| Crystal | Space group | Method | Formation energy [eV per atom] |
|---|---|---|---|
| V27Ba9Si4 | P42/mmc | ML-r2SCAN | 0.05 |